ML-r2SCAN+rVV10 gives triclinic Mn8Se9Sr4Te3 (P-1) a d ln M/d ln V of 0.16.

ML-r2SCAN+U predicts that cubic AcFe2BiO6 (actinium iron bismuth oxide) (Pm-3m) has a d ln M/d ln V of 0.13.

ML-r²SCAN gives rhombohedral WMnP (tungsten manganese phosphide) (R-3m) a d ln M/d ln V of 2.40.

ML-r²SCAN predicts that trigonal Hf-Zr-Mo-Rh compound HfZr2Mo3Rh12 (P3m1) has a d ln M/d ln V of 6.17.

ML-r²SCAN predicts that Ba3Rh2CoO9 (R-3m) has a d ln M/d ln V of 0.32.

ML-r2SCAN+rVV10 gives orthorhombic Au3Cu3LaTe8Zr (Amm2) a d ln M/d ln V of 1.55.

ML-r²SCAN predicts that hexagonal V5Ge (vanadium germanide) (P-62m) has a d ln M/d ln V of 10.22.

ML-r²SCAN predicts that tetragonal Nb-Ni-Bi compound Nb4NiBi2 (I4/mcm) has a d ln M/d ln V of 4.28.

ML-r²SCAN gives tetragonal Y-Ir-Al compound YIr5Al4 (P4/mmm) a d ln M/d ln V of 2.94.

ML-r²SCAN gives Hf2Nb6Cu2Si2C5 (P2/m) a d ln M/d ln V of 2.60.